# Predictions of a model fitted to DFT for materials that may not exist (not first-principles results)

Tl2CuMnF6 [Fm-3m] by ML-r²SCAN+U -> hole mass 1.42 m_e
ordered MgTe₀.₂₅Se₀.₇₅ [R3̄m] by ML-r²SCAN+rVV10 -> hole mass 0.69 m_e
Rb2ZrBr4F2 [C2/m] by ML-r²SCAN+rVV10 -> hole mass 1.48 m_e
H22 Mn1 N10 O2 [P1̄] by ML-r²SCAN+rVV10 -> hole mass 18.5 m_e
Hg5 S11 Sn3 [P1̄] by ML-r²SCAN+rVV10 -> hole mass 1.55 m_e
Bi2 Mg8 O11 [P1̄] by ML-r²SCAN+U -> hole mass 1.27 m_e
Cu2Th2O7 [Fd-3m] by ML-HSE06 hybrid DFT -> hole mass 1.45 m_e
KTaSb2O6 [P63/mmc] by ML-r2SCAN meta-GGA -> hole mass 1.54 m_e